Estimated by a model fitted to DFT

Crystal, Functional, Remark, Work of separation [J/m²]
orthorhombic LaInO3(100) with a sulvanite-type Cu3VSe4(110) overlayer, ML-estimated r²SCAN+rVV10, -, 0.93
rhombohedral InF3(10-14) with a face-centered cubic Ag(111) overlayer, ML-estimated r²SCAN+rVV10, this method failed a lab check: work of separation, 0.77